Properties predicted by machine learning for real and hypothetical materials.

C7H6BFO2 (P-1)
functional: ML-r2SCAN+rVV10
shear modulus: 5.9 GPa

Ru3Zn3C (Ccce)
functional: ML-r²SCAN
shear modulus: 94 GPa

SrPtAl3 (I4mm)
functional: ML-r²SCAN
shear modulus: 41.1 GPa

N2TaV (P-6m2, no. 187)
functional: ML-r²SCAN
shear modulus: 246 GPa

Au3Nb5 (P4/mmm, no. 123)
functional: ML-r²SCAN
shear modulus: 47.9 GPa

FeIr2Mn3 (Cm, no. 8)
functional: ML-r²SCAN
shear modulus: 91 GPa

Ge5Li3Mn5Ni5 (Pmmn, no. 59)
functional: ML-r²SCAN
shear modulus: 54 GPa

O32Ra7Sr25 (Pm-3m, no. 221)
functional: ML-r²SCAN
shear modulus: 50 GPa

In2MgNa2S5 (P3m1, no. 156)
functional: ML-r2SCAN+rVV10
shear modulus: 21.8 GPa

YTh2MnN2 (P-3m1)
functional: ML-r²SCAN
shear modulus: 55 GPa

Ac2Ca6S9 (C2/c, no. 15)
functional: ML-r²SCAN
shear modulus: 33.3 GPa

Co2Mg3Mn (Fd-3m, no. 227)
functional: ML-r²SCAN
shear modulus: 48.1 GPa

MgP4Se (Pmn21, no. 31)
functional: ML-r2SCAN+rVV10
shear modulus: 21.3 GPa

CuS3SrY (Pnma, no. 62)
functional: ML-r²SCAN
shear modulus: 35.0 GPa

tin(II) selenide (Fm-3m, no. 225)
functional: ML-r²SCAN
shear modulus: 31.5 GPa

Ba5Sr6 (Cmmm)
functional: ML-r²SCAN
shear modulus: 5.8 GPa